Neural-network predictions for possibly hypothetical materials.

ML-r2SCAN+rVV10 with HSE06 band edges run on NiTe2–1L-MoTe2 interface (remark: this method failed a lab check) finished: electron Schottky barrier = 0.74 eV
ML-r2SCAN+rVV10 with HSE06 band edges run on cubic Th (100)/cubic BP (110) interface (remark: this method failed a lab check) finished: electron Schottky barrier = 1.23 eV
ML-r2SCAN+rVV10 with HSE06 band edges run on ZrTe2–1L-SnO interface (remark: this method failed a lab check) finished: electron Schottky barrier = 2.71 eV
ML-r2SCAN+rVV10 run on cubic KF (100)/cubic Ge (110) junction (remark: this method failed a lab check) finished: work of separation W_sep = 0.17 J m-2
ML-r2SCAN+rVV10 run on Ca3Cl4Si2Sr3 in P1 finished: hole effective mass = 1.54 m0
ML-DFT-r2SCAN run on P2Pd3Pr in C2/m, (311) surface plane finished: workfunction = 4.12 eV
ML-DFT-r2SCAN run on Co25Ga5Ni4Pd6 in Pc finished: formation energy from the elements = -0.06 eV atom⁻¹
ML-DFT-r2SCAN run on Ru5Ta3 in Pbam finished: formation energy from the elements = -0.41 eV atom⁻¹
ML-DFT-r2SCAN run on SrTeO4 in Pbcn finished: static dielectric constant = 8.9
ML-DFT-r2SCAN run on N15Ti2V5Y23 in P2/m finished: bulk modulus K = 105 GPa
ML-r2SCAN, quasi-harmonic to first order run on AlB6V2 in R3m finished: average linear CTE at 300 K (r2SCAN) = 6.5 ×10⁻⁶ K⁻¹
ML-DFT-r2SCAN run on C4NbTi3 in R-3m, neutral carbon vacancy, C-rich finished: E_f = 0.30 eV
an ML model of a dielectric-dependent hybrid+SOC run on K0.5Na0.5NbO3/PbTiO3 interface on a (001) SrZr0.75Sn0.25O3 substrate (remark: this method failed a lab check) finished: valence band offset Ev(K0.5Na0.5NbO3) − Ev(PbTiO3) = -0.73 eV
ML-r2SCAN+rVV10 with HSE06 band edges run on monolayer InSe on Zn(0001) (remark: this method failed a lab check) finished: electron Schottky barrier = 0.21 eV
ML-r2SCAN+U run on InLiO20Pa3U3 in C2/c finished: formation energy from the elements = -3.07 eV atom⁻¹
ML-r2SCANh run on Mg3STe2 in Cmc21 (remark: without LO-TO splitting) finished: ω_max(Γ) = 335 cm^-1